{"formula": "V/Ge(111) Schottky junction", "xc": "ML-r2SCAN with HSE06 band edges", "remark": "this method failed a lab check", "φ_Bp [eV]": 0.0}